# A fitted model's guesses for real and hypothetical materials (not calculations)

ML-r²SCAN run on CsSrTa2AsO9 (P21) finished: electron Frohlich coupling = 4
ML-r²SCAN run on monoclinic As2Ca2Ge2MoO10 (Pc) finished: electron Frohlich coupling = 4
ML-r²SCAN run on triclinic ClS4TmW (P-1) finished: electron Frohlich coupling = 1.6
ML-r2SCAN+rVV10 and r2SCAN run on orthorhombic Ag3AsS4 (Pmn21) finished: electron Frohlich coupling = 0.36
ML-r²SCAN run on NdAsO3 (P21/c) finished: electron Frohlich coupling = 2.7
ML-r2SCAN+rVV10 and r2SCAN run on rhombohedral Cl4ORb6 (R-3c) finished: electron Frohlich coupling = 3.6
ML-r²SCAN run on SrBi2ZnO5 (I4/mcm) finished: electron Frohlich coupling = 2.1
ML-r²SCAN run on monoclinic radium neodymium aluminum oxide (Ra2NdAlO5) (P21) finished: electron Frohlich coupling = 2.7
ML-r²SCAN run on monoclinic sodium rhodium fluoride (Na3RhF6) (C2/m) finished: electron Frohlich coupling = 13
ML-r²SCAN run on tetragonal ordered BeTe0.75S0.25 (P-4m2) finished: electron Frohlich coupling = 0.31
ML-r²SCAN run on cubic As3Be3BrC4O12 (P-43n) finished: electron Frohlich coupling = 6
ML-r²SCAN run on orthorhombic Ge2O6Ti (Pmn21) finished: electron Frohlich coupling = 2.6
ML-r²SCAN run on monoclinic As2O11W4 (C2/c) finished: electron Frohlich coupling = 2.4
ML-r²SCAN run on orthorhombic MgOSZn (Cmm2) finished: electron Frohlich coupling = 0.9
ML-r²SCAN run on orthorhombic Ba3Hf3Pr2Rh2S15 (P212121) finished: electron Frohlich coupling = 1.9
ML-r²SCAN run on orthorhombic CN (Pnnm) finished: electron Frohlich coupling = 0.4
ML-r2SCAN+rVV10 and r2SCAN run on orthorhombic SiTe4Zr (Cmc21) finished: electron Frohlich coupling = 0.24
ML-r²SCAN run on spinel S4Sc2Zn finished: electron Frohlich coupling = 0.8
ML-r²SCAN run on monoclinic Cu3NbSSe3 (Cm) finished: electron Frohlich coupling = 0.14
ML-r²SCAN run on GeTiO4 (I41/amd) finished: electron Frohlich coupling = 3.5
ML-r²SCAN run on Sc2MoO6 (P42/mnm) finished: electron Frohlich coupling = 3.6
ML-r²SCAN run on orthorhombic barium lanthanum copper sulfide (BaLaCuS3) (Pnma) finished: electron Frohlich coupling = 1.7
ML-r2SCAN+rVV10 and r2SCAN run on monoclinic O3SSn2 (Cm) finished: electron Frohlich coupling = 1.0
ML-r²SCAN run on tetragonal Ac4Mg5N13PSi3 (I4mm) finished: electron Frohlich coupling = 1.6
ML-r²SCAN run on monoclinic yttrium indium gallium oxide (Y3In7Ga6O24) (Cm) finished: electron Frohlich coupling = 1.4
ML-r²SCAN run on CaTiGe3O9 (I-43m) finished: electron Frohlich coupling = 5
ML-r²SCAN run on Sr2NdBO5 (Ima2) finished: electron Frohlich coupling = 2.8
ML-r²SCAN run on orthorhombic Ba2GeSe4 (Pnma) finished: electron Frohlich coupling = 2.6
ML-r²SCAN run on tetragonal HgSe4SiZn (I-4) finished: electron Frohlich coupling = 0.6
ML-r2SCAN+rVV10 and r2SCAN run on tetragonal rubidium palladium bromide (Rb2PdBr4) (P4/mmm) finished: electron Frohlich coupling = 4
ML-r2SCAN+rVV10 and r2SCAN run on monoclinic C4H6O7Ca (P21) finished: electron Frohlich coupling = 8
ML-r²SCAN run on monoclinic strontium magnesium tin oxide (SrMgSnO4) (Cm) finished: electron Frohlich coupling = 2.0